At the ML-r²SCAN level, amorphous 54HfO$_{2}$·24.1Ta$_{2}$O$_{5}$·21.9Al$_{2}$O$_{3}$ (remark: a learned potential made the glass) shows a DC dielectric constant of 15.5.
According to an ML model of a learned potential, amorphous Si84Al10Ta6 oxide has a density (d) of 2.51 g/cc.
According to ML-HSE06, lutetium carbodiimide (Lu$_{2}$(CN$_{2}$)$_{3}$) (space group C2/m, #12) has an electronic part of the relative permittivity (ε$_{el}$) of 4.08.
According to ML-r²SCAN, Sr$_{2}$ReN$_{6}$H (space group Cm, #8) has a CBM effective mass of 2.26 m0.
At the ML-r2SCAN with hybrid band edges level, a GaN channel with an a-Ca$_{0.7}$Ge$_{0.3}$O$_{1.3}$ dielectric (remark: a learned potential made the glass; this method failed a lab check) shows a band offset CBM(insulator) − CBM(semiconductor) of 1.28 eV.
According to ML-r²SCAN, C9H12INO3 (space group P1) has a modulus of rigidity (G) of 4.9 GPa.
According to ML-r2SCAN+rVV10 with HSE06 band edges, Cd(0001) on SiO2(0001) (quartz structure) has an n-type SBH of 1.91 eV.
According to ML-r2SCAN+rVV10, Re(0001) [P6$_{3}$/mmc] grown on La$_{2}$O$_{3}$(0001) [P$\bar{3}$m1], fit 2 (remark: this method failed a lab check) has a work of separation of 1.43 J/m2.
At the ML-r2SCAN+rVV10 with HSE06 band edges level, a Cu(111) [Fm$\bar{3}$m] contact to WS$_{2}$(0001) [P6$_{3}$/mmc] (remark: this method failed a lab check) shows an n-type SBH of 0.56 eV.
At the ML-r²SCAN level, amorphous Al61Si20Y19 oxide (remark: a learned potential made the glass) shows a DC dielectric constant of 9.2.
According to ML-r2SCAN+rVV10 with HSE06 band edges, Bi on Se's site in Bi2OSe2 (space group P-1) (in the growth that favours it most) (remark: further charges may be stable) has a formation energy for E$_{F}$ in the middle of the band gap of 0.91 eV.
According to ML-HSE06, Ge2Te3Se (space group Cmce) has an estimated bandgap of 0.40 eV.
At the ML-r2SCANh level, Ag$_{24}$SbO$_{32}$P$_{7}$ (space group I23, #197) shows a heat of formation of -1.16 eV/atom.
At the ML-r2SCANh level, TeAl$_{2}$C$_{3}$ (space group Cmc2$_{1}$, #36) shows an electronic part of the relative permittivity (ε$_{el}$) of 6.60.
According to ML-r²SCAN, amorphous Zr$_{56}$B$_{26}$P$_{18}$ (remark: a learned potential made the glass) has a formation energy of -0.69 eV/atom.
At the ML-r2SCAN+U level, a (110) slab of chromium orthophosphate (CrPO$_{4}$) (space group Pnma, #62) (from the bulk band edges) shows an ionization energy of 7.76 eV.
At the ML-r²SCAN level, CoAgF$_{5}$(1$\bar{1}$0) surface (space group P$\bar{1}$, #2) shows an ionization energy of 8.48 eV.
According to ML-r2SCAN with hybrid band edges, an InGaAs$_{2}$ channel with an a-Be$_{0.9}$Hf$_{0.1}$O$_{1.1}$ dielectric (remark: a learned potential made the glass; this method failed a lab check) has a band offset CBM(insulator) − CBM(semiconductor) of 3.87 eV.
According to ML-HSE06, on the structure from r2SCAN+rVV10, iron arsenide sulfide (FeAsS) (space group Cc, #9) has an ε$_{∞}$ (HSE06) of 17.3.
At the ML-HSE06 with spin–orbit coupling level, the junction between Cd$_{0.9375}$Mg$_{0.0625}$Se$_{0.25}$Te$_{0.75}$ and CdSTe (81.25% Te) (substrate: CdTe(001)) (remark: this method failed a lab check) shows a band offset CBM(second layer) − CBM(first layer) of -0.04 eV.
According to ML-HSE06, CuYTeO6 (space group P42nm) has an electronic part of the relative permittivity (ε$_{el}$) of 5.25.
According to ML-r²SCAN, a PtTe$_{2}$/Ga$_{2}$AsP(110) stack has an interfacial energy γ of 0.66 J/m2.
According to ML-r2SCAN+rVV10, amorphous 88.9ZnO·10.1SiO$_{2}$·1P$_{2}$O$_{5}$ (remark: a learned potential made the glass) has a mass per unit volume of 5.06 g/cc.
According to ML-r²SCAN, HfCuNi3Rh7 (space group P4/mmm) has a heat of formation of -0.18 eV/atom.